README: all listed values are machine-learned estimates of what the stated method would give and should not be cited as calculations or measurements. Some random noise has been added.

We consider a pair made of Sb replacing O and Re replacing Be in wurtzite BeO (No. 186), for which the ML-hybrid DFT (HSE06) association energy for neutral pair from neutral constituents (energy cost of separating the pair) is 5.8 eV.
Using ML-hybrid DFT (HSE06), we find that the association energy for neutral pair from neutral constituents (positive if bound) for Ru in an interstitial position next to S in an interstitial position (Ru_i–S_i) in cubic yttrium sesquioxide (Ia-3) is 4.1 eV.
When a vacancy of Cd next to interstitial C in zinc-blende CdTe (F-43m) is treated with ML-hybrid DFT (HSE06), the association energy (neutral pair from neutral constituents, isolated defects minus complex) is 2.08 eV.
For one P atom in place of a host W atom adjacent to the Se vacancy in monolayer WSe₂, the binding energy (separated minus paired, all defects neutral) at the ML-hybrid DFT (HSE06) level of theory is 1.7 eV.
For Sb (0001) on Ti-ended 211 MAX-type Ti₂SnC (0001) with F at a coverage of 0.86 ML trapped beneath the film (remark: this method has passed no lab check, and failed one on pairs that react), the ML-r2SCAN+rVV10 relaxed work of adhesion is 0.96 J m⁻².
